Machine-learning estimates, not calculations

According to ML-estimated HSE06, a complex of silver substituting for carbon and boron at a carbon site in cubic diamond (C) (remark: shallow levels aren't counted) has a transition level above valence band (+1/0) of 0.86 eV.